Estimated by a model fitted to DFT

Calculations on a tin(100)/tungsten disilicide (110) stack with ML-estimated r2SCAN+rVV10 (remark: this method has passed no lab check, and failed one on pairs that react) yield an ideal work of separation of 1.8 J m⁻².
Calculations on Imma Zn2SnO4(100) [spinel (110)] on Fm-3m PbS(110) with ML-estimated r2SCAN+rVV10 yield an ideal work of separation of 1.3 J m⁻².
With ML-estimated r2SCAN+rVV10, we obtain for titanium silicon carbide (10-12) (P63/mmc) on zinc telluride (100) (F-43m) (remark: this method failed a lab check: work of separation) an ideal work of separation of 1.2 J m⁻².
Calculations on tantalum disilicide (10-10) (P6422) on platinum(110) (Fm-3m) with ML-estimated r2SCAN+rVV10 yield an ideal work of separation of 5.6 J m⁻².
Calculations on Fm-3m LaBi(100) on P-3m1 Pr2O2S(0001) with ML-estimated r2SCAN+rVV10 (remark: this method failed a lab check: work of separation) yield an ideal work of separation of 0.8 J m⁻².
Calculations on Pnma Cr3C2(001) on P63/mmc SrIn2P2(0001) with ML-estimated r2SCAN+rVV10 (remark: this method failed a lab check: work of separation) yield an ideal work of separation of 2.3 J m⁻².
Calculations on strontium hafnate (010) (Pnma) on lead sulfide (100) (Fm-3m) with ML-estimated r2SCAN+rVV10 yield an ideal work of separation of 1.4 J m⁻².
With ML-estimated r2SCAN+rVV10, we obtain for zirconium pentatelluride (010) (Cmcm) on Ag2BaSnS4(010) (I222) (remark: this method failed a lab check: work of separation) an ideal work of separation of 0.3 J m⁻².
Calculations on NbGa3(001) (I4/mmm) on boron suboxide (01-12) (R-3m) with ML-estimated r2SCAN+rVV10 (remark: this method failed a lab check: work of separation) yield an ideal work of separation of 2.8 J m⁻².
Calculations on tungsten disilicide (001) (I4/mmm) on PtAl(110) (P213) with ML-estimated r2SCAN+rVV10 yield an ideal work of separation of 3.3 J m⁻².
With ML-estimated r2SCAN+rVV10, we obtain for YCo5(11-21) (P6/mmm) on manganese aluminum (001) (P4/mmm) an ideal work of separation of 4.2 J m⁻².
Calculations on P-6m2 WN(10-10) on I4/mcm Mo2B(101) with ML-estimated r2SCAN+rVV10 yield an ideal work of separation of 3.2 J m⁻².